Output of a DFT surrogate (not calculations):

| Compound | Space group | Case | Method | E_surf [J/m²] |
|---|---|---|---|---|
| triclinic MoO₃·H₂O | P1, No. 1 | (01-1)-oriented surface | ML-r2SCAN+rVV10 | 0.37 |
| tetragonal CuZrGe₂ | P4/nmm, No. 129 | (112)-oriented surface | ML-r²SCAN | 1.52 |